Machine-learning estimates for known or invented materials (not simulated directly):

ML-r²SCAN run on AlFeB glass (atomic ratio Al:Fe:B = 70:22:8) (remark: a learned potential made the glass) finished: formation energy = 0.0 eV/atom
ML-r2SCAN+rVV10 run on amorphous Ti50Hf31Zn19 oxide (remark: a learned potential made the glass) finished: formation energy = -3.2 eV/atom
ML-r2SCAN+rVV10 run on amorphous Ta37Hf33Zr16La14 oxide (remark: a learned potential made the glass) finished: formation energy = -3.5 eV/atom
ML-r2SCAN+rVV10 run on amorphous GaSbSe (atomic ratio Ga:Sb:Se = 21:35:44) (remark: a learned potential made the glass) finished: formation energy = -0.3 eV/atom
ML-r2SCAN+rVV10 run on amorphous Al43Si31Pb26 oxynitride with 49% N (remark: a learned potential made the glass) finished: formation energy = -1.9 eV/atom
ML-r2SCAN+rVV10 run on amorphous GeTeS (atomic ratio Ge:Te:S = 7:81:12) (remark: a learned potential made the glass) finished: formation energy = 0.1 eV/atom
ML-r2SCAN+rVV10 run on amorphous B–Al–La–O (28 at.% B, 6 at.% Al, 6 at.% La and 60 at.% O) (remark: a learned potential made the glass) finished: formation energy = -2.9 eV/atom
ML-r2SCAN+rVV10 run on amorphous Hf–Si–Ta–O (18.2 at.% Hf, 8.8 at.% Si, 5.5 at.% Ta and 67.6 at.% O) (remark: a learned potential made the glass) finished: formation energy = -3.4 eV/atom
ML-r2SCAN+rVV10 run on amorphous W–Si–O–N (18.1 at.% W, 17.3 at.% Si, 16.2 at.% O and 48.5 at.% N) (remark: a learned potential made the glass) finished: formation energy = -1.2 eV/atom
ML-r2SCAN+rVV10 run on amorphous GaGeAsSb (atomic ratio Ga:Ge:As:Sb = 30:26:39:5) (remark: a learned potential made the glass) finished: formation energy = -0.1 eV/atom
ML-r2SCAN+rVV10 run on amorphous Zr–Ti–Ta–O (15.8 at.% Zr, 9.3 at.% Ti, 7.1 at.% Ta and 67.8 at.% O) (remark: a learned potential made the glass) finished: formation energy = -3.4 eV/atom
ML-r²SCAN run on CuCrB glass (atomic ratio Cu:Cr:B = 54:13:33) (remark: a learned potential made the glass) finished: formation energy = 0.1 eV/atom